compound; space group; system; method; remark; result
CaTa2N4; Ama2; (100) surface, from the bulk band edges; ML-DFT (r2SCAN); -; ionization potential (IP) 3.47 eV
Pr₂Co₁₄Al₃; R-3m; (11-20) surface plane; ML-DFT (r2SCAN); -; specific surface energy 1.85 J/m^2
Tm₂ZnGe₂; P4/mbm; (210) surface plane; ML-DFT (r2SCAN); -; E_vac − EF 3.90 eV
Ag₂CdSnBr₆; P1; -; ML-hybrid DFT (HSE06); -; predicted band gap Eg 2.97 eV
Ra₃(AsO₄)₂; P-3m1; -; ML-hybrid DFT (HSE06); -; ε(0) 14.0
SrCuO₂; P4/mmm; at 300 K; ML-r2SCAN+U; -; lattice thermal conductivity without isotope scattering 9.7 W/mK
ordered GaSb₀.₇₅As₀.₂₅; I-42m; Mg-on-Ga substitution (MgGa); ML-r2SCAN+rVV10 with HSE06 band edges; further charges may be stable; acceptor ionization energy (0/-) 0.01 eV
film of BaTe₂(101) on AlP(110), fit 2; -; -; ML-r2SCAN+rVV10; this method failed a lab check; interfacial work of separation 0.76 J/m^2
La₃CuGeSe₇; P6₃; Al-on-Ge substitution (AlGe); ML-r2SCAN+rVV10 with HSE06 band edges; further charges may be stable; acceptor ionization energy (0/-) 0.13 eV
P63mc BeO(11-20) on Fd-3m Si(111), fit 3; -; -; ML-r2SCAN+rVV10 with HSE06 band edges; -; valence band offset Ev(BeO) − Ev(Si) -4.85 eV
BP(111)B grown on Pd₃P₂S₈(0001); -; -; ML-r2SCAN+rVV10 with HSE06 band edges; -; valence band offset Ev(BP) − Ev(Pd₃P₂S₈) 1.14 eV
Mn₃Co₂Ru₄; P3m1; -; ML-DFT (r2SCAN); -; predicted band gap Eg 0.00 eV
Mg₃₀CdBeO₃₂; P4/mmm; neutral vacant O site (VO), O-rich; ML-DFT (r2SCAN); -; ΔEf 5.63 eV
NaBaB₃O₆; C222₁; -; ML-DFT (r2SCAN); -; predicted band gap Eg 5.04 eV
SrCdOS; P6₃mc; -; ML-DFT (r2SCAN); -; hole effective mass mp* 1.42 m₀
CaGa2O4; Pna21; Ce on Ga's site; ML-r2SCAN with HSE06 band edges; further charges may be stable; E(+/0) - E_VBM 3.89 eV